crystal, symmetry, system, theory, remark, result
ZnSe/Ga₀.₇₅Al₀.₂₅As heterojunction on In₀.₃₇₅Al₀.₆₂₅P(001), -, -, ML-HSE06 with spin–orbit coupling, this method failed a lab check, ΔE_v (ZnSe relative to Al₀.₂₅Ga₀.₇₅As) -0.80 eV
Li(110) in contact with ZrO₂(−111) (baddeleyite structure), -, -, ML-r2SCAN+rVV10 with HSE06 band edges, -, Schottky barrier to the conduction band 0.64 eV
P-31m SrSb2O6(10-12) on P4/nmm PaAs2(001), -, -, ML-r2SCAN+rVV10, this method failed a lab check, W_sep 1.34 J m⁻²
cubic Ta₂NiRu, No. 225, (211)-oriented surface, ML-r²SCAN, -, work function φ 4.12 eV
orthorhombic Bi₃Se₂S, No. 71, (130)-oriented surface, ML-r²SCAN, -, work function φ 4.04 eV
trigonal BGGS (BaGa₂GeS₆), No. 143, -, ML-r²SCAN, -, K_0 35.0 GPa
KMgF₃(100)/Cr₂O₃(01-12) interface, -, -, ML-r2SCAN+rVV10 with HSE06 band edges, -, ΔE_v (KMgF₃ relative to Cr₂O₃) -4.05 eV
orthorhombic lanthana (La₂O₃), No. 61, (001)-oriented surface, ML-r²SCAN, -, specific surface energy 0.87 J m⁻²
Ga4As2O9, P321, -, ML-r2SCAN+rVV10, without LO-TO splitting, top zone-centre optical mode 877 cm⁻¹
trigonal Ba₃Te₂S, No. 164, -, ML-HSE06, -, ε_inf 5.01
amorphous As₁₉Sb₇Se₆₀Si₁₄, -, -, ML-r2SCAN+D3, a learned potential made the glass, predicted energy gap excluding band tails 1.92 eV
VGa3, I4/mmm, "Ga migration by the vacancy mechanism, path: the easiest", ML-r2SCAN on a learned potential's paths, -, migration energy ΔE_m 0.73 eV
monoclinic Cs₂BeSiTe₄, No. 5, Te vacancy, ML-DD-RSH-CAM, further charges may be stable, (+/0) CTL above the VBM 1.11 eV
monoclinic Ba₂TiS₄, No. 14, -, ML-r2SCAN+rVV10, -, enthalpy of formation -2.12 eV/atom
Sn(101)/MoTe₂ monolayer junction, -, -, ML-r2SCAN+rVV10 with HSE06 band edges, this method failed a lab check, Schottky barrier to the conduction band 0.57 eV
cubic Ru₂GaAl, No. 225, -, ML-r2SCAN+rVV10, -, predicted energy gap 0.00 eV
triclinic In₉Ni₅B₉Ir₉, No. 1, -, ML-r²SCAN, -, K_0 176 GPa
triclinic NiZr(NO₄)₂·4H₂O, No. 2, -, ML-HSE06, -, predicted energy gap 4.95 eV
trigonal Rb₂SeCl₆, No. 150, "neutral Se vacancy, Se-rich", ML-r2SCAN+rVV10, -, formation energy E_f 3.95 eV
CaHfO₃/KSb₀.₂₅Nb₀.₇₅O₃ heterojunction on LaInO₃(001), -, -, an ML model of a dielectric-dependent hybrid with spin–orbit coupling, this method failed a lab check, ΔE_v (CaHfO₃ relative to KNb₀.₇₅Sb₀.₂₅O₃) -0.38 eV
Ca₃Ti₂O₇(110)/AgScO₂(0001) interface, -, -, ML-r2SCAN+rVV10 with HSE06 band edges, -, ΔE_v (Ca₃Ti₂O₇ relative to AgScO₂) -1.58 eV
LaGa3O6, P6322, temperature: 300, ML-r²SCAN, -, "κ_L (avg., isotopically pure, 300 K, r2SCAN-BTE) 4.7 W m-1 K-1"
orthorhombic Ba₂₀Co₅Pd₂Pt₄, No. 70, -, ML-r²SCAN, -, predicted energy gap 0.00 eV
Sr2U4AlSO13, C2/m, -, ML-r2SCAN+U+rVV10, -, K_0 140 GPa